compound & space group & theory & predicted change in band gap per unit volumetric strain [eV] \\
\hline
Ba4Hf3O10 & I4/mmm & ML-r2SCAN & -1.2 \\